Predictions of a model fitted to DFT for possibly hypothetical materials (not first-principles results)

the CuIr–a-Al$_2$O$_3$ interface was studied in ML-DFT (r2SCAN) (remark: a learned potential made the glass), where its unrelaxed work of separation equals 1.36 J/m². MoPt$_9$Sn$_2$ (space group P4/mmm) was studied in ML-DFT (r2SCAN), where its predicted band gap equals 0.00 eV. Within ML-DFT (r2SCAN), Zr$_4$Ru$_7$Ge$_6$ (space group Im$\bar{3}$m) is found to have a plasma frequency of 1.86 eV. ordered Hf$_{0.75}$Zr$_{0.25}$Ge (space group Pm) was studied in ML-DFT (r2SCAN), where its plasma frequency equals 2.54 eV.